README: all listed values are machine-learned estimates of what the stated method would give and should not be cited as calculations or measurements. Some random noise has been added.

Turning to the nearest-neighbour pair of Re at a site normally held by B and a single Mn interstitial in BN (P63/mmc) (remark: all defects neutral), the surrogate HSE06 defect-defect binding energy amounts to about 1.5 eV.
The value we adopt for the surrogate r2SCAN best-site segregation energy (interface minus semiconductor interior) of the Ga-on-Si substitution placed at the YIn3-on-Si(001) interface (remark: an idealized interface) is -1.2 eV.
The binding energy (neutral pair relative to its separate neutral parts, positive if bound) for the S-on-Te substitution immediately neighbouring an interstitial Pd atom in zinc-blende ZnTe, according to surrogate HSE06, is about 0.2 eV.
When a single Pt interstitial in the interfacial region of Os (hcp)/Si(110) (remark: an idealized interface) is treated with surrogate r2SCAN, the segregation energy (best interface site versus semiconductor bulk, negative values favour pile-up) is -2.04 eV.
We consider the Mo(110)/bixbyite-type Sc2O3(110) interface after the addition of Mg impurities at 1.0e15 cm⁻² (remark: not checked against measurements), for which the surrogate r2SCAN relaxed interfacial work of separation is 1.1 J/m².
With exchange and correlation described by surrogate HSE06, the defect-pair binding energy (all species neutral, positive for attraction) for the 1NN complex of interstitial F with one Hf atom in place of a host Ge atom in germanium is about 2.0 eV.
The short answer is that the surrogate r2SCAN relaxed interfacial work of separation for In(101)/La-ended La2SiO5(010) (X1 oxyorthosilicate structure) with C at a coverage of 3/4 ML between film and substrate (remark: not checked against measurements) is 0.1 J/m2.
The value we adopt for the surrogate HSE06 neutral binding energy (referenced to the two isolated neutral defects, positive if pairing is favoured) of the S-on-O substitution paired with interstitial Pt at nearest-neighbour distance in rutile TiO2 is about 0.5 eV.
For reference, the surrogate HSE06 neutral-pair binding energy for Sb occupying one O site directly beside Sb occupying one O site in zircon, ZrSiO4 is 1.47 eV.
Going by surrogate HSE06, the capture energy (drop in energy on adding one neutral interstitial to the neutral cluster) for silicon containing a single F interstitial attached to a single BV defect should be about 2.78 eV.
We consider a single Cl interstitial at the interface of amorphous Lu0.8Ti0.2O1.6 on Si(001) (remark: an idealized interface; a learned potential made the glass), for which the surrogate r2SCAN interface segregation energy is -3.7 eV.
If you need the separation energy per unit area (after relaxation, impurity kept on the side that minimizes the energy) for Ga(010) bonded to Sr-ended cubic perovskite-type SrVO3(001) with S at a dose of 8.2e14 cm^-2 in between (remark: this method has passed no lab check, and failed one on pairs that react), surrogate r2SCAN+rVV10 gives 0.9 J/m².
In surrogate HSE06, the interstitial binding energy (relative to the existing neutral cluster and a distant neutral interstitial, positive if bound) associated with the complex formed when an extra Ag atom between lattice sites joins a vacancy decorated with three Al on adjacent substitutional sites in germanium is about 2.9 eV.
Here the neutral-pair binding energy for the Cu_Ti substitutional defect and an extra Co atom between lattice sites on neighbouring sites in rutile TiO2 is given by surrogate HSE06 as 3.9 eV.
In surrogate r2SCAN, the segregation energy (negative when the best interface site is more stable than a site inside the semiconductor) associated with one Mn atom in an interstitial position at the interface between Hf5Ge3 (Mn5Si3 type) and Si(001) (remark: an idealized interface) is -3.0 eV.
